A fitted model's guesses (not calculations).

| Compound | Method | Specific interfacial energy [J/m2] |
|---|---|---|
| silicon(001)–titanium silicon carbide interface, with Ti segregated at the interface | ML-r²SCAN | 0.47 |